Estimates, from a fitted model

ML-estimated band gap [eV]:
As2Se5: 1.8
In3K2RbSb4: 0.53
Cs4GeTi4Se12: 0.9
Nd2K2Te3O10: 3.7
Fe5Li9N3F13: 2.6
SnH5CI1.97Br1.03N2 [Amm2]: 1.8
Dy0.1O4VY0.9: 3.7
Eu3S2NO: 1.4
Sr3Er2P4Se16: 2.1
NaBaVO4: 3.7
CsInS1.97Se0.03: 3.3
AgGaMo2Se8: 1.2
Ag2SrGeSO3: 2.1
Cs2WO1.02Cl4.98 [Fm-3m]: 1.2
Zn0.1Mn0.9Ga2Se4: 2.5
Na3Nd2(BO3)3: 5.0